Learned estimates of DFT results (not first-principles results).

With ML-r2SCAN0, we obtain for orthorhombic CaO6Ta2 in Amm2, #38 (remark: without LO-TO splitting) a highest-frequency Γ mode without LO–TO splitting of 927 cm-1. Calculations on CaCuSiCrO6 in R3 with ML-hybrid DFT (HSE06) (remark: without LO-TO splitting) yield a highest-frequency Γ mode without LO–TO splitting of 869 cm-1. With ML-r2SCAN+U+rVV10, we obtain for CsVI3 in P63/mmc (remark: without LO-TO splitting) a highest-frequency Γ mode without LO–TO splitting of 209 cm-1. With ML-DFT (r2SCAN), we obtain for Rb2CeUZn9Sn6O27 in Fm-3m (remark: without LO-TO splitting) a highest-frequency Γ mode without LO–TO splitting of 725 cm-1. With ML-r2SCAN+U, we obtain for orthorhombic CoO12PrSe4 in Pmma, #51 (remark: without LO-TO splitting) a highest-frequency Γ mode without LO–TO splitting of 927 cm-1. With ML-r2SCAN+rVV10, we obtain for SrAc2Ge2O8 in R-3m (remark: without LO-TO splitting) a highest-frequency Γ mode without LO–TO splitting of 815 cm-1. Calculations on monoclinic Cl6Cs3KTl2 in C2/m, #12 with ML-r2SCAN+rVV10 (remark: without LO-TO splitting) yield a highest-frequency Γ mode without LO–TO splitting of 176 cm-1. With ML-DFT (r2SCAN), we obtain for Cs2In2(Te4O10)(TeO3)2 in P-1 (remark: without LO-TO splitting) a highest-frequency Γ mode without LO–TO splitting of 792 cm-1.